In place of calculations or measurements, all entries below give a machine-learned model's estimate of what the named method would yield. Some random noise has been added.

The ML-estimated HSE06 number for the pairing energy (isolated neutral defects minus neutral pair, positive if bound) of MoS2 (P63/mmc) containing the Co-on-Mo substitution and Li occupying one Mo site as nearest neighbours is 0.9 eV.
Note on the HfSi (FeB type)/Ge(110) interface with an interstitial Pt atom (remark: an idealized interface): segregation energy (negative when the best interface site is more stable than a site inside the semiconductor) with ML-estimated r2SCAN is -3.2 eV.
Here the relaxed film-substrate work of separation for Ni(111)/SnO2(100) (rutile structure) with C at a coverage of 0.46 ML between film and substrate (remark: this method failed a lab check: a work of adhesion's change between two substrates) is given by ML-estimated r2SCAN+rVV10 as about 1.5 J/m2.
For a system consisting of the Ni_i defect at the buried interface of Au-covered Si(111) (remark: an idealized interface), the ML-estimated r2SCAN segregation energy (energy change on moving the dopant from inside the semiconductor to its most stable interface site) is -1.1 eV.
The ML-estimated HSE06 pair stabilization energy (energy saved by combining two neutral defects into a neutral complex) for a pair of adjacent defects in AlAs comprising Zn on the Al sublattice and substitutional F on the As site is 1.9 eV.
If you need the bulk-to-interface transfer energy (dopant energy at the best interface site minus that in the semiconductor) for Sb occupying one Si site at the junction of Al and Si(110) (remark: an idealized interface), ML-estimated r2SCAN gives -1.4 eV.
The value we adopt for the ML-estimated r2SCAN separation energy per unit area (after relaxation, impurity kept on the side that minimizes the energy) of Re(0001) on NbN(001) (rock salt structure) with B at an areal density of 12.4 nm^-2 trapped beneath the film (remark: not checked against measurements) is 2.4 J/m².
For amorphous Al2Si2O7 on Ge(001) with one Ga atom in place of a host Ge atom at the interface (remark: an idealized interface; a learned potential made the glass), the ML-estimated r2SCAN solute segregation energy (energy with the dopant at its preferred interface site less that with it in the semiconductor) is -0.4 eV.
The ML-estimated HSE06 functional places the binding energy (energy released when two neutral defects form a neutral pair) for silicon with a single Pt interstitial sitting right next to the Sc_i defect at 1.45 eV.
The ML-estimated r2SCAN number for the segregation energy (dopant energy at the best interface site minus that inside the semiconductor) of an extra F atom between lattice sites in the interfacial region of W (bcc)/Si(111) (remark: an idealized interface) is -1.2 eV.
For the pairing energy (isolated neutral defects minus neutral pair, positive if bound) of interstitial Au and H at an interstitial site on neighbouring sites in Hf0.5Zr0.5O2 in hafnia's polar orthorhombic form, with Hf and Zr in alternate (001) planes, ML-estimated HSE06 yields about 2.6 eV.
